Tl3Al2O5(OH)5 (Pnma)
functional: ML-r²SCAN+rVV10
predicted bandgap energy: 1.39 eV

LaPZn (#194), (10-11) facet
functional: ML-r2SCAN meta-GGA
E_vac − E_F: 2.87 eV

Pa-3 PdAs2(100) on Pcca BiGaO3(010)
functional: ML-r²SCAN+rVV10 with HSE06 band edges
remark: this method failed a lab check
Schottky barrier to the conduction band: 1.77 eV

Cu0.58Ni0.16Si0.26 amorphous alloy
functional: ML-r2SCAN meta-GGA
remark: a learned potential made the glass
formation energy per atom: -0.09 eV/atom

Ba2LaVGa3O10 (P21/m)
functional: ML-r2SCAN meta-GGA
remark: without LO-TO splitting
highest-frequency Γ mode without LO–TO splitting: 812 cm⁻¹

CdCu2GeS3Se (#8), point defect Li_i
functional: an ML model of the study of a defect (r²SCAN, against HSE06's band edges)
remark: further charges may be stable
defect formation energy at mid-gap under the most favorable growth conditions: 0.99 eV

bilayer of SP
functional: ML-r²SCAN+rVV10
remark: this method failed a lab check
work of separation: 0.247 J/m2

Fe3N4Nb12Ni (#63)
functional: ML-r2SCAN meta-GGA
predicted bandgap energy: 0.00 eV

Ag6GaZn2 (#12)
functional: ML-r2SCAN meta-GGA
plasma energy: 7.47 eV

Al2O5Sc (#2)
functional: ML-r²SCAN+U
formation enthalpy: -3.27 eV/atom

SiC(100) [F-43m] with a cubic BN(110) overlayer
functional: ML-r²SCAN+rVV10 with HSE06 band edges
E_v(BN) - E_v(SiC): -1.16 eV

RhWO4 (Cmmm)
functional: ML-r²SCAN+U
bulk elastic modulus: 260 GPa

As2FeO7Zn (#14)
functional: ML-r²SCAN+U
hole eff. mass: 36 m0

a-La0.52Hf0.43Ti0.05O1.74
functional: ML-r²SCAN+rVV10
remark: a learned potential made the glass
density: 7.41 g/cm3

La7AlZn7P8O11 (P21)
functional: ML-r2SCAN meta-GGA
high-frequency dielectric constant: 7.29

Pt(111) on N-terminated ε-Fe2N-type Ta2N(0001)
functional: ML-r²SCAN+rVV10
remark: this method failed a lab check
work of separation: 2.25 J/m2